Task: estimate the ML-r2SCAN+rVV10 result for Rb6Li3V5Te16 [P321].
Answer: estimated minimum vertical gap between the valence and conduction bands 0.4 eV

Q: What does ML-hybrid DFT (HSE06) give for triclinic Mg12Ga2Hg3Se14S3 [P-1]?
A: The estimated minimum vertical gap between the valence and conduction bands is 1.9 eV.

Task: estimate the ML-r2SCAN+rVV10 result for tetragonal Ba14Sr2Te7SeO8 [P4/nmm].
Answer: estimated minimum vertical gap between the valence and conduction bands 1.8 eV

Task: estimate the ML-r2SCAN+U result for trigonal NiMnTeO6 [P312].
Answer: estimated minimum vertical gap between the valence and conduction bands 1.6 eV